- LaWO$_{4}$ (I4$_{1}$22): ML-r²SCAN+U and HSE06 static dielectric constant 18.6
- Ti$_{6}$Nb$_{2}$Al$_{3}$SbO$_{24}$ (R$\bar{3}$): ML-r²SCAN+U and HSE06 static dielectric constant 44.7
- Ni$_{14}$CaFeO$_{16}$ (Pmmm): ML-r²SCAN+U and HSE06 static dielectric constant 12.6
- Y$_{4}$GaN$_{5}$ (Cmc2$_{1}$): ML-r²SCAN and HSE06 static dielectric constant 24.7
- ordered Hf$_{1.5}$Zr$_{1.5}$PbO$_{8}$ (P$\bar{4}$3m): ML-r²SCAN static dielectric constant 45.9
- Ba2GeSe4 (Ama2): ML-r²SCAN and r²SCAN+rVV10 static dielectric constant 11.3
- Sr$_{2}$HfTa$_{2}$O$_{6}$(BO$_{3}$)$_{2}$ (C2): ML-r²SCANh static dielectric constant 17.4
- MnSb$_{2}$Se$_{6}$ (P$\bar{3}$1m): ML-r²SCAN+U and HSE06 static dielectric constant 21.4
- Na3Sr2TaO6 (C2/m): ML-r²SCAN static dielectric constant 13.8
- SrThAlGaO$_{6}$ (P2$_{1}$/m): ML-r²SCANh static dielectric constant 22.4
- BaAc$_{2}$Ge$_{2}$O$_{8}$ (R$\bar{3}$m): ML-r²SCAN+rVV10 static dielectric constant 20.8
- AgAl$_{3}$As$_{2}$Te$_{2}$ (P$\bar{4}$m2): ML-r²SCANh static dielectric constant 9.4
- Mg$_{2}$SiO$_{4}$ (I$\bar{4}$2d): ML-r²SCANh static dielectric constant 5.64
- CaSn$_{3}$Se$_{4}$ (Cm): ML-r²SCANh static dielectric constant 54.2
- CdIn$_{4}$As$_{4}$Se (Pmn2$_{1}$): ML-r²SCAN static dielectric constant 15.1
- Rb$_{2}$CuHgCl$_{6}$ (I4/mmm): ML-r²SCAN+U+rVV10 and HSE06 static dielectric constant 9.6
- Ca$_{2}$(BO$_{3}$)Cl (P2$_{1}$/c): ML-r²SCAN static dielectric constant 7.9
- CoIr2O4 (Fd-3m): ML-r²SCAN+U and HSE06 static dielectric constant 10.0
- K$_{4}$GeMoW$_{2}$O$_{13}$ (C2/c): ML-r²SCAN+U static dielectric constant 8.3
- ordered GaSb$_{0.5}$P$_{0.5}$ (P$\bar{4}$m2): ML-HSEsol static dielectric constant 13.3
- Bi$_{2}$NiZrO$_{6}$ (P4/mbm): ML-r²SCAN+U and HSE06 static dielectric constant 76
- Ba$_{2}$BiAlTe$_{5}$ (Cmc2$_{1}$): ML-r²SCAN and r²SCAN+rVV10 static dielectric constant 20.7
- Zn3InAlN4 (I-4m2): ML-r²SCAN static dielectric constant 14.5
- Cu$_{2}$GaLaSe$_{4}$ (I$\bar{4}$): ML-r²SCAN static dielectric constant 15.7